amorphous zirconium tantalum oxide (Zr0.8Ta0.2O2.1) / ML-r2SCAN+rVV10 (remark: a learned potential made the glass) / formation energy: -3.53 eV/atom
Lu2Fe2CuMoO11 (P-1, No. 2) / ML-r2SCAN+U / hole mass: 4.1 m_e
PdGa/ZnTe(001) Schottky contact / ML-r2SCAN with HSE06 band edges (remark: this method failed a lab check) / electron barrier: 1.20 eV
SrRu2O6 (Pbam, No. 55) / ML-hybrid DFT (HSE06) / electronic permittivity: 9.5
β-Ga2O3/β-AlGa0.75In0.25O3 (substrate: β-Al0.5Ga1.5O3(001)) / an ML model of a dielectric-dependent hybrid with spin–orbit coupling (remark: this method failed a lab check) / hole barrier from the first layer into the second: 0.11 eV
Pnnm FeP2(101) on I4/mmm Ca4Bi2O(001) / ML-r2SCAN+rVV10 (remark: this method failed a lab check) / work of separation: 1.29 J/m²
In(101) on MoSi2(110) (molybdenum disilicide structure) / ML-r2SCAN+rVV10 (remark: this method failed a lab check) / work of separation: 1.75 J/m²
amorphous titanium gallium oxide (Ga/(Ti+Ga) = 0.38) / ML-r2SCAN+rVV10 (remark: a learned potential made the glass) / Young's modulus: 117 GPa
Ta6W5Sn2 (Cm, No. 8) / ML-DFT (r2SCAN) / energy of formation: 0.00 eV per atom
SrVO3/ZnO(000-1) Schottky contact / ML-DFT (r2SCAN) / interface energy: 0.34 J/m²
Mg2Ge(111) (Fm-3m)/CuInS2(101) (I-42d) heterojunction, coincidence cell 2 / ML-r2SCAN+rVV10 with HSE06 band edges / valence offset (film less substrate): 0.91 eV
Y3Mg3RhCuAl (P-6, No. 174) / ML-DFT (r2SCAN) / predicted band gap: 0.00 eV